Surrogate-model predictions

ML-r²SCAN+rVV10 predicts that P63/mmc Hf(0001) on Fm-3m LuS(100) has a work of separation W_sep of 2.22 J/m^2. ML-r²SCAN+rVV10 gives the yttrium dihydride (111)/silicon carbide (100) (F4̄3m) interface (remark: this method failed a lab check: work of separation) a work of separation W_sep of 3.93 J/m^2.